Learned estimates of DFT results for known or invented materials (not calculations):

ML-HSE06 run on Mg6In6Ga7Te25Au3Se12 (space group #2), (212)-oriented surface, from the bulk band edges finished: IP = 5.65 eV
ML-HSE06 run on MnCr2O4 (space group C2/m), (100) surface, from the bulk band edges finished: IP = 5.04 eV
ML-HSE06 run on HgC3NH4Br2 (space group P-1), (100) surface, from the bulk band edges finished: IP = 7.39 eV
ML-r2SCAN+rVV10 run on C18H17BrO2S (space group P-1), (11-1) surface, from the bulk band edges finished: IP = 5.58 eV
ML-r2SCAN+rVV10 run on K2AgVS4 (space group #70), (111)-oriented surface, from the bulk band edges finished: IP = 4.51 eV
ML-HSE06 run on AgAl3Sb2Te2 (space group #115), (114)-oriented surface, from the bulk band edges finished: IP = 5.25 eV
ML-r2SCAN+U run on MnNbO4 (space group #13), (011)-oriented surface, from the bulk band edges finished: IP = 5.90 eV
ML-HSE06 run on Y2Si2O7 (space group P-1), (001) surface, from the bulk band edges finished: IP = 7.86 eV
ML-r2SCAN+U run on CaFe2Ta2(PO4)6 (space group #148), (0001)-oriented surface, from the bulk band edges finished: IP = 8.48 eV
ML-r2SCAN run on sodium ozonide (NaO3) (space group #44), (110)-oriented surface, from the bulk band edges finished: IP = 5.85 eV
ML-r2SCAN+rVV10 run on Rb5SiP3 (space group #62), (101)-oriented surface, from the bulk band edges finished: IP = 2.14 eV
ML-r2SCAN run on CaFe2O4-type strontium indate, (100)-oriented surface, from the bulk band edges finished: IP = 4.65 eV
ML-r2SCAN run on Ca3GeO (space group #221), (210)-oriented surface, from the bulk band edges finished: IP = 2.64 eV
ML-r2SCAN run on Ca2Lu2O5 (space group #166), (02-21)-oriented surface, from the bulk band edges finished: IP = 4.59 eV
ML-r2SCAN run on BaCa2Cd3Mo2O12 (space group #52), (010)-oriented surface, from the bulk band edges finished: IP = 5.96 eV
ML-HSE06 run on BeNi3O8 (space group #45), (110)-oriented surface, from the bulk band edges finished: IP = 7.49 eV